Approximate values from a learned model for real and hypothetical materials (not first-principles results).

ML-r2SCAN predicts that intermetallic TiAuGa2 (Cmcm) has a predicted band gap of 0.00 eV.